Calculated results with some random noise added

The (F_C–P_C) defect complex in 4H-SiC was studied in approximate HSE06 hybrid DFT, where its pairing energy for F_C (q = -1) + P_C (q = +1) → (F_C–P_C) (q = 0) (> 0 is attractive) equals 1.65 eV.

Within approximate HSE06 hybrid DFT, the (C_O–Fᵢ) defect complex in monoclinic HfO₂ (remark: C_O–F_i(+1) can rearrange into a lower defect; C_O–F_i can rearrange into a lower defect; F_i can rearrange into a lower defect) is found to have a pairing energy for C_O (q = +2) + Fᵢ (q = -1) → (C_O–Fᵢ) (q = +1) (> 0 is attractive) of 2.03 eV.